Neural-network predictions for possibly hypothetical materials (not simulated directly).

With ML-r2SCAN+rVV10 with HSE06 band edges, we obtain for a Rb-on-Sn antisite in Rb₂SnPbBr₆ [No. 160] (remark: further charges may be stable) a (0/-1) defect level above the top of the valence band of 0.20 eV.

Calculations on Sr₅La₁₅Zn₈InSn₃ [No. 139] with ML-r²SCAN yield an estimated band gap Eg of 0.00 eV.

Calculations on Ag(001) on Ga2O3(11−20) (corundum structure) with ML-r2SCAN+rVV10 (remark: this method failed a lab check) yield a separation work of 0.93 J/m^2.

Calculations on C₁₃H₁₇ClN₂Te [No. 2] with ML-r2SCAN+rVV10 yield an E_f of -0.09 eV/atom.